Surrogate-model predictions

Formula & Functional & Remark & Result \\
\hline
Cd(0001) on SrF2(111) (fluorite structure) & surrogate r2SCAN+rVV10 & this method failed a lab check: a work of adhesion's change between two substrates & work of interfacial separation per unit area 0.32 J m⁻² \\
rutile RuO$_{2}$ (100) on top of hexagonal Re (10-10) & surrogate r2SCAN+rVV10 & - & interface separation energy 4.02 J m⁻² \\